Machine-learning estimates for possibly hypothetical materials (not calculations)

compound; symmetry; theory; K_0 [GPa]
Zn4In4Cu13Pd3; R3m, rhombohedral; ML-r²SCAN; 131
Ba2Mg4Ni2Cu7; R-3m, rhombohedral; ML-r²SCAN; 56